{"formula": "Ca2 La1 Nb1 O6", "sg": "R3, no. 146", "case": "Eu(Ca) defect", "xc": "ML-r2SCAN with HSE06 band edges", "remark": "further charges may be stable", "transition level ε(+/0) measured from the VBM [eV]": 3.27}
{"formula": "GaAs", "sg": "P63mc", "case": "interstitial As", "xc": "ML-HSE06 hybrid DFT", "remark": "further charges may be stable", "transition level ε(+/0) measured from the VBM [eV]": 0.49}
{"formula": "Al2 As2 Ga2 O9", "sg": "Pbam, no. 55", "case": "Co(Ga) defect", "xc": "ML-HSE06 hybrid DFT", "remark": "further charges may be stable", "transition level ε(+/0) measured from the VBM [eV]": 0.20}
{"formula": "SiS₂ (silicon(IV) sulfide)", "sg": "P2₁/c, no. 14", "case": "Al(Si) defect", "xc": "ML-r2SCAN with HSE06 band edges", "remark": "further charges may be stable", "transition level ε(+/0) measured from the VBM [eV]": 0.50}
{"formula": "Al1 P1 Si1", "sg": "P3m1, no. 156", "case": "Se(P) defect", "xc": "ML-r2SCAN with HSE06 band edges", "remark": "further charges may be stable", "transition level ε(+/0) measured from the VBM [eV]": 1.63}
{"formula": "CuInO₂ (copper indium oxide)", "sg": "P6₃/mmc, no. 194", "case": "Mn(Cu) defect", "xc": "ML-HSE06 hybrid DFT", "remark": "further charges may be stable", "transition level ε(+/0) measured from the VBM [eV]": 1.29}
{"formula": "Ag1 F6 La1 Mg1", "sg": "P4₂nm, no. 102", "case": "Co(La) defect", "xc": "ML-r2SCAN with HSE06 band edges", "remark": "further charges may be stable", "transition level ε(+/0) measured from the VBM [eV]": 0.91}
{"formula": "Pd2 S4 Th1", "sg": "I4₁/a, no. 88", "case": "Th(S) defect", "xc": "ML-r2SCAN+rVV10 with HSE06 band edges", "remark": "further charges may be stable", "transition level ε(+/0) measured from the VBM [eV]": 1.37}
{"formula": "K1 O3 Ta1", "sg": "R-3, no. 148", "case": "N(O) defect", "xc": "ML-r2SCAN with HSE06 band edges", "remark": "further charges may be stable", "transition level ε(+/0) measured from the VBM [eV]": 1.91}
{"formula": "In3 Sc2 Se6 Y1", "sg": "C2/m, no. 12", "case": "Zr(Y) defect", "xc": "ML-r2SCAN+rVV10 with HSE06 band edges", "remark": "further charges may be stable", "transition level ε(+/0) measured from the VBM [eV]": 0.31}
{"formula": "Ac1 K2 Np1 O6", "sg": "P2₁/c, no. 14", "case": "Oᵢ defect", "xc": "ML-HSE06 hybrid DFT", "remark": "further charges may be stable", "transition level ε(+/0) measured from the VBM [eV]": 0.85}
{"formula": "Li2 Mg1 Si1", "sg": "P-43m, no. 215", "case": "P(Si) defect", "xc": "ML-r2SCAN with HSE06 band edges", "remark": "further charges may be stable", "transition level ε(+/0) measured from the VBM [eV]": 0.47}